Machine-learning estimates, not calculations

Task: estimate the estimated HSE06 hybrid DFT result for an oxygen–sodium defect pair (O<sub>i</sub>–Na<sub>i</sub>) in theta-Al<sub>2</sub>O<sub>3</sub>.
Answer: binding energy (Na<sub>i</sub>[+1] + O<sub>i</sub>[0] -> (Na<sub>i</sub>–O<sub>i</sub>)[+1], positive = bound) 0.25 eV

Task: estimate the ML-estimated HSE06 hybrid DFT result for a nickel–nitrogen defect pair (Ni<sub>i</sub>–N<sub>O</sub>) in monoclinic HfO<sub>2</sub> (remark: shallow levels aren't counted).
Answer: (−3/−2) level relative to the valence band maximum 5.66 eV

Q: What does ML-estimated HSE06 hybrid DFT give for a potassium–yttrium defect pair (K<sub>i</sub>–Y<sub>Zr</sub>) in monoclinic ZrO<sub>2</sub>?
A: The binding energy (Fermi energy at mid-gap, positive = bound) is 0.33 eV.

Task: estimate the ML-predicted HSE06 hybrid DFT result for a nitrogen–molybdenum defect pair (N<sub>Te</sub>–Mo<sub>Cd</sub>) in zinc-blende CdTe (#216).
Answer: binding energy (Mo<sub>Cd</sub>[+1] + N<sub>Te</sub>[−1] -> (Mo<sub>Cd</sub>–N<sub>Te</sub>)[0], positive = bound) 0.56 eV

Task: estimate the ML-predicted HSE06 hybrid DFT result for a copper–nitrogen defect pair (Cu<sub>i</sub>–N<sub>O</sub>) in rutile TiO<sub>2</sub> (#136) (remark: shallow levels aren't counted).
Answer: (−1/0) level relative to the valence band maximum 3.26 eV

Q: What does surrogate r2SCAN meta-GGA give for silicon-vacancy-assisted migration of silicon-site indium in 3C-SiC (neutral charge state)?
A: The migration barrier is 5.31 eV.

Q: What does surrogate r2SCAN meta-GGA give for diffusion of interstitial tantalum in zinc-blende BAs (2+ charge state)?
A: The migration barrier is 2.62 eV.

Q: What does estimated HSE06 hybrid DFT give for a silicon–iron defect pair (Si<sub>i</sub>–Fe<sub>i</sub>) in diamond cubic Si (#227) (remark: shallow levels aren't counted)?
A: The (0/+1) level relative to the valence band maximum is 0.44 eV.

Q: What does ML-predicted HSE06 hybrid DFT give for diffusion of interstitial sulfur in rhombohedral YOF (2- charge state)?
A: The migration barrier is 1.63 eV.

Q: What does estimated HSE06 hybrid DFT give for a tungsten–titanium defect pair (W<sub>Ga</sub>–Ti<sub>Ga</sub>) in wurtzite GaN (#186) (remark: shallow levels aren't counted)?
A: The (+2/+3) level relative to the valence band maximum is 1.38 eV.

Q: What does estimated HSE06 hybrid DFT give for Ti on Ga's site next to a vacancy of Zn in InGaZnO4 (P2/m) (an ordered alloy)?
A: The binding energy (Ti<sub>Ga</sub>[+1] + V<sub>Zn</sub>[0] -> (Ti<sub>Ga</sub>–V<sub>Zn</sub>)[+1], positive = bound) is 0.28 eV.

Q: What does ML-HSE06 hybrid DFT give for a titanium–strontium defect pair (Ti<sub>Sc</sub>–Sr<sub>Sc</sub>) in bixbyite Sc<sub>2</sub>O<sub>3</sub> (remark: shallow levels aren't counted)?
A: The (−1/0) level relative to the valence band maximum is 4.31 eV.